* cubic La(111) on trigonal CaIr$_2$P$_2$(10-10): ML-r2SCAN+rVV10 with HSE06 band edges (remark: this method failed a lab check) barrier height Φ$_{Bn}$ 0.4 eV